Estimates, from a fitted model

# ML-estimated band-gap energy [eV]; ML-estimated atomic volume [Å^3]; ML-estimated static permittivity; ML-estimated electronic permittivity; ML-estimated modulus of compression [GPa]
S0.6O0.4 (#148): 3.13, 20.9, 4.65, 3.61, 8
CrPtS4: 0.79, 17.66, 14.6, 12.8, 58
Mg0.01MnGe2Zn0.99N4: 2.65, 11.91, 10.6, 5.3, 170
In0.18Ga0.82As: 1.15, 23.5, 13.4, 11.3, 70
Bi4In0.96K0.04Te7: 0.25, 33.3, 97, 28.4, 38
Cs1.92Rb0.08SnCl6: 4.67, 30.9, 6.1, 2.72, 10
MgFe2O1.84Se2.16: 0.74, 17.40, 13.2, 6.9, 56
TlYSe2: 1.54, 28.5, 22.6, 7.7, 42